Within ML-DFT (r2SCAN), Zn3WO5 (P3) is found to have an E_f of -1.70 eV per atom.
Within ML-DFT (r2SCAN), Zn₃Ca₃O₅ (P1̄, #2) is found to have a CBM effective mass of 0.48 m₀.
Within ML-r²SCAN+rVV10 with HSE06 band edges, the Ru (0001)–LiTaO₃ (101̄0) (lithium niobate type) interface is found to have a Φ_Bn of 1.59 eV.
Ga₂AgSbTe₂ (Cm, #8) was studied in ML-hybrid DFT (HSE06), where its estimated VBM–CBM gap equals 0.62 eV.
Within ML-DFT (r2SCAN), the (100) surface of CrMn₂F₇ (C2, #5) is found to have an E_surf of 0.54 J m⁻².
amorphous Al0.9Si0.1O1.55 on Ge7Sn was studied in ML-r²SCAN with hybrid band edges (remark: a learned potential made the glass; this method failed a lab check), where its electron injection barrier equals 3.33 eV.
The (321) surface of Pa5GeSb2 (I4/mcm) was studied in ML-r²SCAN+rVV10, where its E_surf equals 1.59 J m⁻².
Within ML-r²SCAN+rVV10, P3121 BaZnO2(10-10) on P-3m1 Hf2N2S(01-11) (remark: this method failed a lab check) is found to have an interfacial work of separation of 1.73 J m⁻².
Within ML-r²SCAN with HSE06's shift, glassy Zr–P–Se–S (53 at.% Zr, 13 at.% P, 8 at.% Se and 26 at.% S) (remark: a learned potential made the glass; this method failed a lab check) is found to have an estimated Tauc bandgap E_g of 2.85 eV.
glassy SiTiYOx (Si:Ti:Y = 79:11:10) was studied in ML-DFT (r2SCAN) (remark: a learned potential made the glass), where its estimated E_g including tail states equals 3.59 eV.
Within ML-r²SCAN+rVV10, CuAu(101) on AlN(10−10) (wurtzite structure) (remark: this method failed a lab check) is found to have an interfacial work of separation of 1.92 J m⁻².
Within ML-DFT (r2SCAN), Pu₂AlSi₃Os₂ (P2₁/m, #11) is found to have an E_f of -0.65 eV per atom.
Within ML-DFT (r2SCAN), ZnBi2 (P43212) is found to have a CBM effective mass of 0.198 m₀.
The (111) surface of CsBiO₅S (P1̄, #2) was studied in ML-DFT (r2SCAN), where its ionisation energy equals 5.95 eV.
Within ML-DFT (r2SCAN), the (110) surface of double perovskite barium indium niobate is found to have an ionisation energy of 5.81 eV.
Within ML-DFT (r2SCAN), glassy ZrInGaOx (Zr:In:Ga = 41:30:29) (remark: a learned potential made the glass) is found to have a static dielectric constant of 17.6.
Within ML-hybrid DFT (HSE06), NiK₂F₅ (P4/mmm, #123) is found to have an estimated VBM–CBM gap of 3.72 eV.
Within ML-hybrid DFT (HSE06), NdSb₃Te₆ (P2₁/m, #11) is found to have a high-frequency dielectric constant ε_∞ of 16.3.
Within ML-r²SCAN with HSE06 band edges, the Mg₂Er/6H-SiC (0001) interface (remark: this method failed a lab check; 4f levels left out) is found to have a Φ_Bn of 0.98 eV.
glassy Zr–N (23 at.% Zr and 77 at.% N) was studied in ML-DFT (r2SCAN) (remark: a learned potential made the glass), where its formation energy E_f equals -1.07 eV per atom.
Within ML-DFT (r2SCAN), Cr₃AsO₆ (Pnma, #62) is found to have a shear modulus of elasticity of 80 GPa.
Within ML-r²SCAN+rVV10 with HSE06 band edges, Znᵢ in ZnHgTe₂ (I4̄2d, #122) (under the most favorable growth conditions for the defect) (remark: further charges may be stable) is found to have a formation energy with the Fermi level at midgap of 1.60 eV.
Within ML-r²SCAN+rVV10 with HSE06 band edges, Fm-3m TiN(100) on P212121 BeO2H2(001) (remark: this method failed a lab check) is found to have a Φ_Bn of 1.42 eV.
Within ML-hybrid DFT (HSE06), P_Si in strontium metasilicate (P1̄, #2) (remark: further charges may be stable) is found to have a charge-state transition level (+/0) referenced to the VBM of 5.03 eV.